monoclinic Cu2InGaTe2Se2 (space group C2) was studied in ML-r2SCAN and r2SCAN+rVV10, where its ion-clamped dielectric constant equals 11.
Within ML-r2SCAN+rVV10, amorphous Y72Ti23Si5 oxide (remark: a learned potential made the glass) is found to have a mass density ρm of 4.8 g/cm^3.